Estimated by a model fitted to DFT

At the ML-estimated DFT-r2SCAN level, Zn-vacancy-assisted migration of Zn-site Cu in zincblende zinc(II) sulfide (F-43m) (-2 charge state) shows a migration barrier of 1.29 eV.

At the surrogate DFT-HSE06 level, B on Al's site next to interstitial O in α-Al2O3 (R-3c) shows an E<sub>bind</sub> (Fermi level at the valence band maximum, > 0 is attractive) of 0.87 eV.

At the estimated DFT-HSE06 level, a defect pair of Mg substituting for Zr and Sn substituting for Zr (Mg<sub>Zr</sub>–Sn<sub>Zr</sub>) in baddeleyite (zirconium oxide) (remark: shallow levels aren't counted) shows a transition level (0/-2) above E<sub>v</sub> of 1.46 eV.

At the ML-DFT-HSE06 level, a defect pair of Cr substituting for Ge and Ga substituting for Si (Cr<sub>Ge</sub>–Ga<sub>Si</sub>) in zincblende Si<sub>0.5</sub>Ge<sub>0.5</sub> (modeled as an ordered alloy) shows an E<sub>bind</sub> (neutral pair from neutral constituents, > 0 is attractive) of 0.34 eV.

At the ML-predicted DFT-HSE06 level, a defect pair of S substituting for O and an interstitial Na atom (S<sub>O</sub>–Na<sub>i</sub>) in rutile (titania) shows an E<sub>bind</sub> (Fermi level in the middle of the gap, > 0 is attractive) of 0 eV.

According to surrogate DFT-HSE06, O-vacancy-assisted migration of O-site Se in MgO (magnesia) (+2 charge state) has a migration barrier of 2.87 eV.

At the surrogate DFT-HSE06 level, La on Hf's site next to interstitial vanadium (V, which isn't a vacancy) in monoclinic HfO2 (P21/c) (remark: shallow levels aren't counted) shows a donor ionization energy (+1/0) of 2.22 eV.

At the ML-predicted DFT-HSE06 level, a defect pair of a Cd substitutional and an interstitial O atom (Cd<sub>C</sub>–O<sub>i</sub>) in C (carbon) (Fd-3m) (remark: shallow levels aren't counted) shows a donor level (+1/0) above E<sub>v</sub> of 0.88 eV.

According to ML-predicted DFT-HSE06, a defect pair of an interstitial Cr atom and interstitial O (Cr<sub>i</sub>–O<sub>i</sub>) in alpha-quartz silicon dioxide has an E<sub>bind</sub> ((Cr<sub>i</sub>-O<sub>i</sub>)<sup>-1</sup> formed from Cr<sub>i</sub><sup>+1</sup> + O<sub>i</sub><sup>-2</sup>, > 0 is attractive) of 3.39 eV.

At the estimated DFT-HSE06 level, C on O's site next to Y on Ga's site in β-Ga2O3 (C2/m) (remark: shallow levels aren't counted) shows a double donor level (+2/+1) above E<sub>v</sub> of 2.43 eV.

According to ML-estimated DFT-HSE06, diffusion of interstitial Fe in tetragonal stannous oxide (P4/nmm) (+3 charge state) has a migration barrier of 0.74 eV.

According to ML-DFT-HSE06, a defect pair of C substituting for O and Zn substituting for Si (C<sub>O</sub>–Zn<sub>Si</sub>) in zircon-type hafnium orthosilicate has an E<sub>bind</sub> ((C<sub>O</sub>-Zn<sub>Si</sub>)<sup>+4</sup> formed from C<sub>O</sub><sup>+6</sup> + Zn<sub>Si</sub><sup>-2</sup>, > 0 is attractive) of 4.84 eV.

At the ML-DFT-HSE06 level, Al on W's site next to Ta on W's site in 2H-WSe2 (P63/mmc) shows an E<sub>bind</sub> ((Al<sub>W</sub>-Ta<sub>W</sub>)<sup>0</sup> formed from Al<sub>W</sub><sup>0</sup> + Ta<sub>W</sub><sup>-1</sup> + h⁺, > 0 is attractive) of 0.3 eV.

According to estimated DFT-HSE06, In on Si's site next to Te on N's site in β-Si3N4 (P63/m) has an E<sub>bind</sub> (neutral pair from neutral constituents, > 0 is attractive) of 5.31 eV.

According to ML-estimated DFT-HSE06, Re on Zr's site next to interstitial H in ZrSiO4 (I41/amd) has an E<sub>bind</sub> (neutral pair from neutral constituents, > 0 is attractive) of 1.79 eV.

According to surrogate DFT-HSE06, a defect pair of Cu substituting for Ga and Mg substituting for Ga (Cu<sub>Ga</sub>–Mg<sub>Ga</sub>) in GaAs (gallium(III) arsenide) has an E<sub>bind</sub> (neutral pair from neutral constituents, > 0 is attractive) of 0.16 eV.

According to ML-DFT-HSE06, S on O's site next to a vacancy of O in rutile SnO2 (P42/mnm) (remark: shallow levels aren't counted) has a transition level (+4/+2) above E<sub>v</sub> of 0.68 eV.

According to ML-estimated DFT-HSE06, a defect pair of a Ni substitutional and an interstitial Mn atom (Ni<sub>Si</sub>–Mn<sub>i</sub>) in Si (elemental silicon) (remark: shallow levels aren't counted) has a double donor level (+2/+1) above E<sub>v</sub> of 0.02 eV.

According to ML-estimated DFT-HSE06, a defect pair of Cl substituting for O and Ti substituting for La (Cl<sub>O</sub>–Ti<sub>La</sub>) in A-type lanthanum(III) oxide (remark: shallow levels aren't counted) has an acceptor ionization energy (0/-1) of 5.02 eV.

According to surrogate DFT-HSE06, diffusion of interstitial Zr in InP (indium(III) phosphide) (+2 charge state) has a migration barrier of 1.56 eV.

At the surrogate DFT-HSE06 level, C-vacancy-assisted migration of C-site Sn in 3C-carborundum (F-43m) (-1 charge state) shows a migration barrier of 5.79 eV.

According to estimated DFT-HSE06, a defect pair of In substituting for Y and Si substituting for Y (In<sub>Y</sub>–Si<sub>Y</sub>) in bixbyite yttrium(III) oxide (remark: shallow levels aren't counted) has a triple acceptor level (-2/-3) above E<sub>v</sub> of 5.39 eV.

According to surrogate DFT-r2SCAN, diffusion of interstitial La in GaSb (gallium(III) antimonide) (+3 charge state) has a migration barrier of 1.28 eV.

According to ML-predicted DFT-HSE06, a defect pair of Sb substituting for Zn and Si substituting for Zn (Sb<sub>Zn</sub>–Si<sub>Zn</sub>) in ZnO (zinc(II) oxide) (remark: shallow levels aren't counted) has a double donor level (+2/+1) above E<sub>v</sub> of 2.28 eV.